Estimated by a model fitted to DFT

- Ca(001) on Nb2C(01−11) (anti-CdI2 structure): ML-estimated r²SCAN+rVV10 (remark: this method has passed no lab check, and failed one on pairs that react) work of separation 1.92 J m⁻²
- P42/mmc PtS(100) on R-3m GaGeTe(0001): ML-estimated r²SCAN+rVV10 work of separation 0.7 J m⁻²
- I-4 Ni3P(101) on R-3c Ga2O3(0001): ML-estimated r²SCAN+rVV10 (remark: this method failed a lab check: work of separation) work of separation 1.37 J m⁻²
- LaPt₂(111) [Fd-3m] on top of Co(0001) [P6₃/mmc]: ML-estimated r²SCAN+rVV10 work of separation 3.17 J m⁻²
- WSi₂(001) [I4/mmm] on top of KZnF₃(100) [Pm-3m]: ML-estimated r²SCAN+rVV10 (remark: this method failed a lab check: work of separation) work of separation 1.2 J m⁻²
- Mo₂GaC(10-12) [P6₃/mmc] on top of NbRu(101) [P4/mmm]: ML-estimated r²SCAN+rVV10 work of separation 4.45 J m⁻²
- TiAl(001) [P4/mmm] on top of CuS₂(110) [Pa-3]: ML-estimated r²SCAN+rVV10 work of separation 5.49 J m⁻²
- TaB₂(0001) [P6/mmm] on top of Ta₄AlC₃(0001) [P6₃/mmc]: ML-estimated r²SCAN+rVV10 work of separation 6.51 J m⁻²
- V(110) [Im-3m] on top of LuVO₄(110) [I4₁/amd]: ML-estimated r²SCAN+rVV10 (remark: this method failed a lab check: work of separation) work of separation 2.6 J m⁻²
- Ru₅Si₃(110) [Pbam] on top of BaTiO₃(11-20) [R3m]: ML-estimated r²SCAN+rVV10 (remark: this method failed a lab check: work of separation) work of separation 1.63 J m⁻²
- Pm-3m ThRh3(111) on P2/c ZnWO4(110): ML-estimated r²SCAN+rVV10 (remark: this method failed a lab check: work of separation) work of separation 1.93 J m⁻²
- Pnma LaAsTe(001) on I4/mmm Ba4As2O(001): ML-estimated r²SCAN+rVV10 work of separation 0.8 J m⁻²
- Be(10-11) [P6₃/mmc] on top of PrMg(100) [Pm-3m]: ML-estimated r²SCAN+rVV10 work of separation 2.32 J m⁻²
- AgCuS(010) [Cmcm] on top of InP(110) [F-43m]: ML-estimated r²SCAN+rVV10 work of separation 0.94 J m⁻²
- Pm-3m Ba3SnO(110) on Fm-3m PrN(100): ML-estimated r²SCAN+rVV10 (remark: this method failed a lab check: work of separation) work of separation 0.52 J m⁻²
- Rb₂Te(110) [Fm-3m] on top of Rb₂S₃(100) [Cmc2₁]: ML-estimated r²SCAN+rVV10 work of separation 0.33 J m⁻²
- TaO₂(101) [P4₂/mnm] on top of ScAlN₂(010) [Pmc2₁] [wurtzite (10-10)]: ML-estimated r²SCAN+rVV10 (remark: this method failed a lab check: work of separation) work of separation 2.51 J m⁻²
- P-3m1 SrMg2Sb2(0001) on Fm-3m ThO2(111): ML-estimated r²SCAN+rVV10 work of separation 0.85 J m⁻²
- Ge₂As₂Te₅(0001) [P-3m1] on top of Ba₂ZrS₄(001) [I4/mmm]: ML-estimated r²SCAN+rVV10 work of separation 0.39 J m⁻²
- CsPbBr₃(010) [Pnma] on top of CsAgO(110) [I4/m]: ML-estimated r²SCAN+rVV10 work of separation 0.53 J m⁻²
- PtIn₂(111) [Fm-3m] on top of AlN(10-10) [P6₃mc]: ML-estimated r²SCAN+rVV10 (remark: this method failed a lab check: work of separation) work of separation 1.27 J m⁻²
- IrO₂(110) [P4₂/mnm] on top of HfIr₃(100) [Pm-3m]: ML-estimated r²SCAN+rVV10 work of separation 4 J m⁻²
- I41md NbP(001) on P-3m1 Mg3Sb2(0001): ML-estimated r²SCAN+rVV10 (remark: this method failed a lab check: work of separation) work of separation 2.51 J m⁻²
- TiSe(10-10) [P6₃/mmc] on top of NaCl(100) [Fm-3m]: ML-estimated r²SCAN+rVV10 (remark: this method failed a lab check: work of separation) work of separation 0.21 J m⁻²
- Ta₆S(10-1) [C2/c] on top of PdAs₂(110) [Pa-3]: ML-estimated r²SCAN+rVV10 work of separation 2.92 J m⁻²
- CdS(110) [F-43m] on top of ScN(100) [Fm-3m]: ML-estimated r²SCAN+rVV10 work of separation 0.55 J m⁻²
- ZnGa₂O₄(100) [Fd-3m] on top of KSmS₂(10-14) [R-3m]: ML-estimated r²SCAN+rVV10 work of separation 1.24 J m⁻²
- MgIn₂S₄(100) [Fd-3m] on top of AlP(100) [F-43m]: ML-estimated r²SCAN+rVV10 work of separation 2.2 J m⁻²
- RbLaS₂(0001) [R-3m] on top of Ga₄GeO₈(001) [C2/m]: ML-estimated r²SCAN+rVV10 work of separation 0.37 J m⁻²
- TiSe(10-10) [P6₃/mmc] on top of BaTiO₃(11-20) [R3m]: ML-estimated r²SCAN+rVV10 (remark: this method failed a lab check: work of separation) work of separation 1.25 J m⁻²
- F-43m GaAs(110) on I41/amd BaCu2O2(100): ML-estimated r²SCAN+rVV10 work of separation 0.65 J m⁻²
- Pm-3m YAg(110) on R-3c Al2O3(01-12): ML-estimated r²SCAN+rVV10 (remark: this method failed a lab check: work of separation) work of separation 1.44 J m⁻²